Estimates, from a fitted model

For each compound: ML-estimated heat conductivity [W/(m K)]; ML-estimated formation enthalpy [eV/atom]; ML-estimated Debye characteristic temperature [kelvin]; ML-estimated highest phonon frequency [cm⁻¹]
aluminium monoselenide 14.3 -0.98 240 445
Co0.21CuSn1.79S4 1.27 -0.50 270 358
AgCaGaTe3 0.61 -0.79 170 213
BaCa3Cd3Te4S3 0.67 -1.42 210 290
Y5Si1.54Sb1.46 3.12 -0.98 300 311
AsMnSe3 3.41 -0.42 190 292
O11P2Tl4 3.09 -1.55 270 1096
ZrIrPb 5.1 -0.64 220 198